Neural-network predictions for possibly hypothetical materials (not calculations)

ML-r2SCAN run on Bi2MoO6 in Aea2, Bi and Mo on each other's sites, charge: 0 finished: swap energy ΔE_swap for two nearby atoms = 2.04 eV
ML-r2SCAN run on Fe2Li2O9Ru2 in #60, Li and Fe on each other's sites, charge: 0 finished: swap energy ΔE_swap for two nearby atoms = 0.72 eV
ML-r2SCAN run on Cd3S4Sr in #121, Sr and Cd on each other's sites, charge: 0 finished: swap energy ΔE_swap for two nearby atoms = 0.99 eV
ML-r²SCAN+rVV10 run on AgBiNpS4 in Imma, Np and Bi on each other's sites, charge: 0 finished: swap energy ΔE_swap for two nearby atoms = 0.10 eV